Estimated by a model fitted to DFT

* 3C-SiC, first-neighbour pair formed by a single S atom replacing C and the N_C substitutional defect: ML-estimated HSE06 binding energy (positive if they attract) (Fermi level at the valence band's top) -0.94 eV
* monoclinic HfO2 (P21/c), C_Hf-Co_i complex: ML-HSE06 defect-pair binding energy for C_Hf(0) + Co_i(+3) → C_Hf–Co_i(+3) 1.91 eV